Estimates for ideal, clean interfaces

Compound	Method	Remark	W_sep [J m-2]
film of Y2BiO2 (103) on Zr5Si3 (10-11)	ML-r²SCAN+rVV10	-	2
film of iridium oxide (101) on Cs2HgO2 (001)	ML-r²SCAN+rVV10	this method failed a lab check: work of separation	0.5
film of copper germanium telluride (121) on molybdenum mononitride (11-20)	ML-r²SCAN+rVV10	-	2
film of TmTl (110) on Ag3AsSe3 (11-20)	ML-r²SCAN+rVV10	this method failed a lab check: work of separation	1.7